Machine-learning estimates, not calculations

Within estimated r2SCAN+rVV10, SmRh(100) grown on CeO$_{2}$(111) (remark: this method failed a lab check: work of separation) is found to have a work of separation of 2.52 J/m².